Machine-learning estimates for real and hypothetical materials.

amorphous Ca54Al46 oxide was studied in ML-DFT-r2SCAN (remark: a learned potential made the glass), where its static dielectric constant ε0 equals 11. glassy Si10B12C78 (2.628 g/cm3) was studied in ML-DFT-r2SCAN (remark: a learned potential made the glass), where its static dielectric constant ε0 equals 14. Within ML-DFT-r2SCAN, amorphous Ti56Ni44 oxide (remark: a learned potential made the glass) is found to have a static dielectric constant ε0 of 24. Within ML-DFT-r2SCAN, glassy 75.6HfO2·12.8Ga2O3·8.1ZnO·3.5B2O3 (remark: a learned potential made the glass) is found to have a static dielectric constant ε0 of 16. glassy 39.9In2O3·42ZnO·18.2SnO2 was studied in ML-DFT-r2SCAN (remark: a learned potential made the glass), where its static dielectric constant ε0 equals 15. Within ML-DFT-r2SCAN, glassy 80.4SiO2·11.7B2O3·7.8ZrO2 (remark: a learned potential made the glass) is found to have a static dielectric constant ε0 of 4.2. Within ML-DFT-r2SCAN, glassy 80GeO2·20PbO (remark: a learned potential made the glass) is found to have a static dielectric constant ε0 of 9. Within ML-DFT-r2SCAN, glassy Si0.77B0.23O0.434N0.967 (remark: a learned potential made the glass) is found to have a static dielectric constant ε0 of 6.6. glassy 26Ta2O5·42.5ZrO2·17.3Y2O3·14.2Sc2O3 was studied in ML-DFT-r2SCAN (remark: a learned potential made the glass), where its static dielectric constant ε0 equals 21. glassy 70.6WO3·17.6B2O3·11.8ZrO2 was studied in ML-DFT-r2SCAN (remark: a learned potential made the glass), where its static dielectric constant ε0 equals 9. glassy 43.9Al2O3·27.3TeO2·21.6ZnO·7.2SnO2 was studied in ML-DFT-r2SCAN (remark: a learned potential made the glass), where its static dielectric constant ε0 equals 11. amorphous Mo43Nb30Si27 oxide was studied in ML-DFT-r2SCAN (remark: a learned potential made the glass), where its static dielectric constant ε0 equals 11. amorphous Hf45Ge33Ta22 oxide was studied in ML-DFT-r2SCAN (remark: a learned potential made the glass), where its static dielectric constant ε0 equals 14. glassy 43.9Ta2O5·56.1PbO was studied in ML-DFT-r2SCAN (remark: a learned potential made the glass), where its static dielectric constant ε0 equals 21. Within ML-DFT-r2SCAN, glassy Ga0.78Si0.22O1.232N0.252 (remark: a learned potential made the glass) is found to have a static dielectric constant ε0 of 10. Within ML-DFT-r2SCAN, amorphous W75Y25 oxide (remark: a learned potential made the glass) is found to have a static dielectric constant ε0 of 11. Within ML-DFT-r2SCAN, silicon boron oxynitride glass (B/(Si+B) = 0.35, N/(N+O) = 0.72) (remark: a learned potential made the glass) is found to have a static dielectric constant ε0 of 6.5. amorphous Hf67Si23Al10 oxide was studied in ML-DFT-r2SCAN (remark: a learned potential made the glass), where its static dielectric constant ε0 equals 13. Within ML-DFT-r2SCAN, glassy 46.3BaO·26.3HfO2·22.1SiO2·5.3Al2O3 (remark: a learned potential made the glass) is found to have a static dielectric constant ε0 of 12. glassy Al0.32B0.25Zr0.24Si0.19O1.47N0.163 was studied in ML-DFT-r2SCAN (remark: a learned potential made the glass), where its static dielectric constant ε0 equals 9. glassy As8Te26Se66 was studied in ML-DFT-r2SCAN (remark: a learned potential made the glass), where its static dielectric constant ε0 equals 16. Within ML-DFT-r2SCAN, glassy 77.9SiO2·16.8WO3·5.3Ta2O5 (remark: a learned potential made the glass) is found to have a static dielectric constant ε0 of 5.3. Within ML-DFT-r2SCAN, amorphous B86Mg14 oxide (remark: a learned potential made the glass) is found to have a static dielectric constant ε0 of 4.4. amorphous Nb36W32Cu24S8 oxide was studied in ML-DFT-r2SCAN (remark: a learned potential made the glass), where its static dielectric constant ε0 equals 13.